{"formula": "AlP0.3125As0.6875/GaP0.375As0.625 heterostructure, pseudomorphic on GaP0.75Sb0.25(001)", "xc": "ML-HSE06 + spin-orbit coupling", "remark": "this method failed a lab check", "conduction band offset (GaAs0.625P0.375 relative to AlAs0.6875P0.3125) [eV]": 0.35}
{"formula": "InP0.5625As0.4375/Hg0.25Mg0.75S0.3125Se0.6875 heterostructure, pseudomorphic on GaAs0.3125Sb0.6875(110)", "xc": "ML-HSE06 + spin-orbit coupling", "remark": "this method failed a lab check", "conduction band offset (Hg0.25Mg0.75S0.3125Se0.6875 relative to InAs0.4375P0.5625) [eV]": 0.29}
{"formula": "ZnS0.1875Se0.25Te0.5625/Ge0.875Si0.125 heterostructure, pseudomorphic on GaSb(001)", "xc": "ML-HSE06 + spin-orbit coupling", "remark": "this method failed a lab check", "conduction band offset (Si0.125Ge0.875 relative to ZnS0.1875Se0.25Te0.5625) [eV]": -0.77}
{"formula": "In0.875Ga0.125P0.4375Sb0.5625/Hg0.375Cd0.5625Mg0.0625S0.375Se0.375Te0.25 on Cd0.4375Mg0.5625S(110)", "xc": "ML-HSE06 + spin-orbit coupling", "remark": "this method failed a lab check", "conduction band offset (Hg0.375Cd0.5625Mg0.0625S0.375Se0.375Te0.25 relative to In0.875Ga0.125P0.4375Sb0.5625) [eV]": -0.40}
{"formula": "Zn0.875Mg0.125O/In0.125Al0.3125Ga0.5625N heterostructure, pseudomorphic on GaN(0001)", "xc": "ML-HSE06 + spin-orbit coupling", "remark": "this method failed a lab check", "conduction band offset (In0.125Al0.3125Ga0.5625N relative to Mg0.125Zn0.875O) [eV]": 0.17}
{"formula": "In0.0625Al0.125Ga0.8125N/In0.125Al0.8125Ga0.0625N on Al0.1875Ga0.8125N(0001)", "xc": "ML-HSE06 + spin-orbit coupling", "remark": "this method failed a lab check", "conduction band offset (In0.125Al0.8125Ga0.0625N relative to In0.0625Al0.125Ga0.8125N) [eV]": 0.61}
{"formula": "InSb0.0625As0.9375/Al0.5Ga0.5As0.5625Sb0.4375 heterostructure, pseudomorphic on InAs(110)", "xc": "ML-HSE06 + spin-orbit coupling", "remark": "this method failed a lab check", "conduction band offset (Al0.5Ga0.5As0.5625Sb0.4375 relative to InAs0.9375Sb0.0625) [eV]": 0.74}
{"formula": "In0.5Ga0.5P/Al0.5Ga0.5As on Zn0.5Mg0.5S(110)", "xc": "ML-HSE06 + spin-orbit coupling", "remark": "this method failed a lab check", "conduction band offset (Al0.5Ga0.5As relative to In0.5Ga0.5P) [eV]": 0.04}